Surrogate-model predictions for materials that may not exist:

Calculations on Zn₃SrS₄ [#215] (evaluated at temperature T = 300 K) with ML-r2SCAN+rVV10 yield an isotopically pure lattice thermal conductivity of 3.7 W/(m K).
With ML-r²SCAN, we obtain for Lu₂Si₂O₇ [#227] (remark: without LO-TO splitting) a highest zone-center phonon frequency of 843 cm⁻¹.
With ML-r²SCAN, we obtain for CsBe2(BO3)F2 [R32] an estimated band gap of 6.81 eV.
Calculations on Ru₂HfSc [#123] with ML-r²SCAN yield a formation energy of -0.76 eV per atom.
Calculations on antisite tellurium on the indium sublattice (Te_In) in InSc₃Te₆ [#146] with ML-HSE (remark: further charges may be stable) yield a transition level above valence band (+1/0) of 0.41 eV.
With ML-r2SCAN+rVV10 with HSE06 band edges, we obtain for chlorine at the selenium position (Cl_Se) in Ge₄Se₉ [#29] (remark: further charges may be stable) a transition level above valence band (+1/0) of 1.19 eV.
Calculations on Nb₂SrO₄ [#57] with ML-r²SCAN yield a static dielectric constant of 11.9.
With ML-r2SCAN and r2SCAN+rVV10, we obtain for In₃PS₃ [#31] a static dielectric constant of 11.2.
With ML-r²SCAN, we obtain for Zr₂₄.₉Sr₈.₁Ga₃.₇O₆₃.₄ glass (remark: a learned potential made the glass) a static dielectric constant of 19.2.
Calculations on YCu2 on GaAs(001) with ML-r2SCAN with HSE06 band edges (remark: this method failed a lab check) yield an electron barrier of 0.29 eV.
With ML-r2SCAN+rVV10 with HSE06 band edges, we obtain for Al₆Ge₅ (112̄0) contacted by Pt (100) (remark: this method failed a lab check) an electron barrier of 0.79 eV.
Calculations on Be4OF6 [P42/nmc] (at 300 K) with ML-r²SCAN yield an isotopically pure lattice thermal conductivity of 17.9 W/(m K).